Machine-learning estimates, not calculations

| formula | theory | remark | ideal work of separation [J m-2] |
|---|---|---|---|
| cubic LaSe (100)/rhombohedral CaGa2As2 (11-20) | estimated r2SCAN+rVV10 | this method failed a lab check: work of separation | 1.2 |